Approximate values: calculated results with some random noise added.

The work of adhesion W_adh for rigid separation obtained with approximate r²SCAN+rVV10 for single-layer BiOI on a VS2 electrode is 0.4 J/m2.
For interstitial Pd (Pd_{i}) diffusion in monoclinic HfO2 (P21/c, monoclinic, neutral charge state), the approximate DFT (r2SCAN) upper-bound migration barrier for 3D percolation is 2.88 eV.
[approximate DFT (r2SCAN)] The (2+/+) charge transition level above the VBM for Mn on Ga's site next to interstitial H in wurtzite GaN (P63mc) is 0.24 eV.
Approximate DFT (r2SCAN) | the Si0.5Ge0.5/Si(001) interface containing O interstitials (0.84×10¹⁴ per cm²) (remark: the alloy is an ordered stand-in) | change in ΔEv and ΔEc (Si0.5Ge0.5 − Si) | -0.02 eV
For P on Si's site next to a vacancy of C in 4H-SiC (P63mc), the binding energy (positive means attraction) for (P_{Si}–Vac_{C})[−] formed from P_{Si}[+] + Vac_{C}[2−] expected from approximate DFT (r2SCAN) is about 1.41 eV.
For reference, the approximate DFT (r2SCAN) partition energy in In0.5Ga0.5P relative to GaAs for Se_As or Se_P at the In0.5Ga0.5P/GaAs(001) interface (1.56×10¹⁴ per cm²) is about -0.3 eV.
The approximate hybrid DFT (HSE06) (2+/+) charge transition level above the VBM for the As_{Si}–N_{C} center in 4H-SiC is about 2.1 eV.
Question: For B in place of Al or In at the interface of In0.5Al0.5As on InP(001) (1.43×10¹⁴ per cm²), what is the change in the band offsets of In0.5Al0.5As relative to InP in approximate DFT (r2SCAN)? Answer: -0.01 eV.
Estimated conduction band offset (Hg0.5625Mg0.4375Se relative to ZnTe) for the ZnTe–Hg0.5625Mg0.4375Se heterointerface (substrate: GaSb(001)) (approximate HSE06 + spin-orbit coupling): -1.55 eV.
Estimated segregation energy from bulk GaAs for Se_As at the AlAs/GaAs(001) interface (0.78×10¹⁴ per cm²) (approximate DFT (r2SCAN)): 0.04 eV.
In approximate DFT (r2SCAN), the 3D migration barrier associated with interstitial Br (Br_{i}) diffusion in cubic ZnS (F-43m, zinc-blende, 1+ charge state) is about 0.90 eV.
The approximate DFT (r2SCAN) prediction for the highest solute-jump saddle-point energy Esp of Ge-vacancy-assisted migration of Ge-site W in tetragonal GeO2 (P42/mnm, rutile, 2- charge state) is about 3.86 eV.
For the electron injection barrier of a NbAu2(11-20)/MoO3(100) Schottky contact (remark: this method failed a lab check: a barrier's change between two metals on one substrate), approximate r²SCAN+rVV10 with HSE06 band edges yields about 1.01 eV.
The short answer is that the approximate HSE06 (Ansatz, on a learned potential's structure, coarse mesh) segregation energy per point defect for a W Σ3(112) grain boundary with C at interstitial site 1 (2-fold supercell) is -1.85 eV.
